| Crystal | Space group | Case | Functional | Median heat-carrier speed [km s⁻¹] |
|---|---|---|---|---|
| BaCd2Si2O7 | Cmcm | at 300 K | ML-r2SCAN meta-GGA | 2.30 |
| Ca8YGaMoO11 | Pnma | at 300 K | ML-r2SCAN meta-GGA | 3.69 |
| BaSrFeF6 | P21/c | at 300 K | ML-r2SCAN+U | 2.04 |
| triclinic GdTiO$_4$ | P$\bar{1}$ | calculated at 300 K | ML-r2SCAN meta-GGA | 2.87 |
| triclinic PbPtAl$_2$S$_4$ | P1 | calculated at 300 K | ML-r2SCAN meta-GGA | 1.80 |
| monoclinic InV$_3$O$_9$ | P2$_1$/m | calculated at 300 K | ML-r2SCAN meta-GGA | 2.60 |
| monoclinic Ba$_3$TeO$_6$ (barium orthotellurate) | P2$_1$/c | calculated at 300 K | ML-r2SCAN meta-GGA | 1.93 |
| monoclinic ErMoO$_4$Br | C2/m | calculated at 300 K | ML-r2SCAN meta-GGA | 2.23 |
| tetragonal SbS$_2$F$_2$ | P4/mmm | calculated at 300 K | ML-r2SCAN+rVV10 | 2.64 |
| rhombohedral Sc$_2$OSeF$_2$ | R$\bar{3}$m | calculated at 300 K | ML-r2SCAN meta-GGA | 3.07 |
| Cd3WN4 | I-42m | at 300 K | ML-r2SCAN meta-GGA | 2.27 |
| SrNiO2 | Pnma | at 300 K | ML-r2SCAN meta-GGA | 2.83 |
| orthorhombic NiPt(CO)$_6$ | Pca2$_1$ | calculated at 300 K | ML-r2SCAN meta-GGA | 2.29 |
| monoclinic LiPaCl$_6$ | C2/m | calculated at 300 K | ML-r2SCAN+rVV10 | 1.72 |
| Ba6Sr4Ca2Cu3Ag5As10 | P-1 | at 300 K | ML-r2SCAN+rVV10 | 1.96 |
| orthorhombic BaAu$_2$SnS$_4$ | C222$_1$ | calculated at 300 K | ML-r2SCAN+rVV10 | 1.34 |
| Ca2BeSi2O7 | P-421m | at 300 K | ML-r2SCAN meta-GGA | 4.03 |
| CuNiO2 | C2/m | at 300 K | ML-r2SCAN+U | 3.46 |
| hexagonal YZnLaF$_6$ | P6$_3$cm | calculated at 300 K | ML-r2SCAN+U | 2.41 |
| monoclinic Rb$_2$Mg$_3$Cl$_8$ | C2/m | calculated at 300 K | ML-r2SCAN+rVV10 | 2.04 |
| rhombohedral GaIn$_3$HfSe$_8$ | R3m | calculated at 300 K | ML-r2SCAN meta-GGA | 1.74 |
| orthorhombic C$_5$H$_9$NO$_4$ | Pmmm | calculated at 300 K | ML-r2SCAN meta-GGA | 2.76 |
| rhombohedral Be$_2$(BO$_3$)F | R$\bar{3}$c | calculated at 300 K | ML-r2SCAN meta-GGA | 4.96 |
| orthorhombic ScIn$_4$GaTe$_4$S$_5$ | Cmc2$_1$ | calculated at 300 K | ML-r2SCAN+rVV10 | 1.59 |